GaAs0.6875Sb0.3125/Hg0.25Mg0.75S0.9375Te0.0625 on GaAs(001) was studied in ML-HSE06 with spin–orbit coupling (remark: this method failed a lab check), where its band offset VBM(GaAs0.6875Sb0.3125) − VBM(Hg0.25Mg0.75S0.9375Te0.0625) equals 1.8 eV.